{"compound": "A15 niobium metal", "system": "dilute limit of Ti doping", "method": "ML-r²SCAN", "enthalpy of dissolution of the solute from its elemental form [eV]": 0.1}
{"compound": "Pd (palladium)", "system": "dilute limit of Co doping", "method": "ML-r²SCAN", "enthalpy of dissolution of the solute from its elemental form [eV]": -0.1}
{"compound": "Ru", "space_group": "P63/mmc", "system": "dilute Pt solute", "method": "ML-r²SCAN", "enthalpy of dissolution of the solute from its elemental form [eV]": 0.1}
{"compound": "Sc (scandium)", "space_group": "No. 194", "system": "dilute limit of Si doping", "method": "ML-r²SCAN", "enthalpy of dissolution of the solute from its elemental form [eV]": -1.4}